# Predictions of a model fitted to DFT (not calculations)

Crystal, Theory, Remark, Work of separation [J/m²]
interface between Ta (110) and BaO-terminated BaSnO3 (001), ML-r2SCAN+rVV10, this method failed a lab check, 1.23
interface between Zn (0001) and TiO2-terminated SrTiO3 (001), ML-r2SCAN+rVV10, this method failed a lab check, 0.69
interface between Ti (0001) and NiSi2 (111), ML-r2SCAN+rVV10, this method failed a lab check, 4.05
Ni(111) on TiSi2(001) (C54 structure), ML-r2SCAN+rVV10, this method failed a lab check, 4.45
interface between Mg (0001) and Ta2B (101), ML-r2SCAN+rVV10, this method failed a lab check, 2.69
interface between TiAl (101) and TiN (110), ML-r2SCAN+rVV10, this method failed a lab check, 3.46
Ta(110) on Hf-ended HfB2(0001) (aluminium diboride structure), ML-r2SCAN+rVV10, this method failed a lab check, 4.86
interface between Al (001) and Pd2Si (10−11), ML-r2SCAN+rVV10, this method failed a lab check, 2.57